Values estimated by a neural network for known or invented materials

Formula	Symmetry	Theory	Largest spin magnetic moment in an atom-centered sphere [μ_B]
Li4ScCoO6	C2, no. 5	ML-r2SCAN+U	1.3